# Estimates from a network trained on simulations (not simulated directly)

[ML-HSE] amorphous Sc51Si29Y20 oxide (remark: a learned potential made the glass): predicted energy gap including band tails = 5.45 eV
[ML-r²SCAN] NiCoCr4S8 (F-43m): Drude plasma frequency = 0.94 eV
[ML-r2SCAN+rVV10 with HSE06 band edges] CH10AlClN2O6Nb2 (Cmcm), V_H (remark: further charges may be stable): acceptor ionization energy (0/-) = 2.57 eV
[ML-r2SCAN+rVV10] melt-quenched amorphous BC:H (3 at.% B, 88 at.% C and 9 at.% H, 1.950 g/cc) (remark: a learned potential made the glass): modulus of elasticity in tension = 199 GPa
[ML-r2SCAN+U+rVV10] CsTlUCl6 (P-31c) (remark: without LO-TO splitting): highest phonon wavenumber at q = 0 (without LO–TO splitting) = 290 1/cm
[ML-r²SCAN] TaNb3Cr12 (P213): bulk modulus K = 142 GPa
[ML-r²SCAN] Li2NiOF2 (I4/mmm), (001) surface: ionization potential (IP) = 4.14 eV
[ML-r²SCAN] BaEuCu2Te2F2 (P4mm): formation energy per atom = -2.10 eV/atom
[ML-r²SCAN] copper containing dissolved rhodium at 450 kelvin: intergranular segregation free energy = -0.13 eV
[ML-r2SCAN+rVV10 with HSE06 band edges] film of cubic HfN(100) on HfO2(210) [Pca21] (remark: this method failed a lab check): n-type barrier height = 1.19 eV
[ML-r²SCAN] Lu4Zr3O12 (P1): G-modulus = 82 GPa
[ML-r2SCAN with HSE06 band edges] Bi2Te2O5(TeO3)2 (P21/c), N on Te's site (remark: further charges may be stable): acceptor ionization energy (0/-) = 1.33 eV